Estimates, from a fitted model

Columns: ML-estimated Hill shear modulus [GPa]; ML-estimated Debye temperature [K]
Ni3Se is 47, 306
FeP3 is 130, 659
Gd4Zn3Ni14 is 56, 317
CsZnF3 is 23, 272
Mo2AlC is 110, 510
CaBa(CS3)2 is 14, 244
Ru3N is 110, 399
Ni2PdSe4 is 30, 257
F-43m LuNi0.99Co0.01Sb is 62, 315
Ti3Si0.6Ge0.4C2 is 140, 740
R-3m Al4Se is 33, 365
SrLiF3 is 47, 470
Ta0.97Nb0.03C0.99 is 220, 597
P2/c Be2TlH5 is 19, 287
BiH2 is 9, 153
Ca0.7Sr0.3FeSi2O6 is 58, 550
Tm2Mo4O14.95N0.05 is 30, 328
Re2FB is 100, 331
Pd0.85Ni0.15 is 54, 294
Re0.6Ru0.4 is 190, 447
Im-3m Ta0.8V0.2 is 64, 256
Zn0.74Fe0.18Ba0.0016Mg0.0784Al2O4 is 100, 748
Mg2Ge0.49Sr0.5Bi0.0096Sb0.0004 is 26, 326
CrInCoO4 is 70, 489
AlTa4N3 is 120, 392
Mg0.9Pt0.1 is 25, 335
CrTaS4 is 32, 273
Hf3SiC2 is 130, 461
Y3FeO6 is 66, 499
Cmcm Hf3GeB is 100, 348
NaCl0.3F0.7 is 23, 412
SrCo4Sn2As10 is 65, 344